KBiCu2Br6 (R-3); ML-r2SCAN+rVV10; estimated minimum vertical band gap in the presence of SOC: 1.39 eV
Sr4HoBeSbO9 (Cmmm); ML-HSE06 (remark: 4f levels left out); estimated minimum vertical band gap in the presence of SOC: 5.05 eV
NpNaVSeS2 (#63); ML-r2SCAN; estimated minimum vertical band gap in the presence of SOC: 0.59 eV
K6CaI8 (potassium calcium iodide) (#225); ML-HSE06; estimated minimum vertical band gap in the presence of SOC: 4.74 eV
CsLuTe4 (cesium lutetium telluride) (#125); ML-HSE06; estimated minimum vertical band gap in the presence of SOC: 1.52 eV
KBiF4 (potassium bismuth fluoride) (#123); ML-r2SCAN; estimated minimum vertical band gap in the presence of SOC: 4.29 eV
Sr3Ti2HfN6 (C2/m); ML-r2SCAN+rVV10; estimated minimum vertical band gap in the presence of SOC: 0.85 eV
Ca2Bi2Se5 (calcium bismuth selenide) (#164); ML-HSE06; estimated minimum vertical band gap in the presence of SOC: 0.68 eV
Sr3Ag3Po2Bi3Te9S2 (#11); ML-HSE06; estimated minimum vertical band gap in the presence of SOC: 0.47 eV
K3Cr2P3S12 (P21/c); ML-HSE06; estimated minimum vertical band gap in the presence of SOC: 3.05 eV
BaSr2ZnF8 (barium strontium zinc fluoride) (#33); ML-r2SCAN; estimated minimum vertical band gap in the presence of SOC: 6.05 eV
MgHfS3 (magnesium hafnium sulfide) (#62); ML-GW (G₀W₀@r2SCAN); estimated minimum vertical band gap in the presence of SOC: 2.96 eV
Ba3AlAs3 (barium aluminum arsenide) (#64); ML-r2SCAN+rVV10; estimated minimum vertical band gap in the presence of SOC: 0.94 eV
MnSn2P6O18 (#5); ML-GW (G₀W₀@r2SCAN); estimated minimum vertical band gap in the presence of SOC: 5.91 eV
Zn4P6N12S (#217); ML-GW (G₀W₀@r2SCAN); estimated minimum vertical band gap in the presence of SOC: 6.68 eV
IrNp(PO4)2 (C2/m); ML-HSE06; estimated minimum vertical band gap in the presence of SOC: 2.68 eV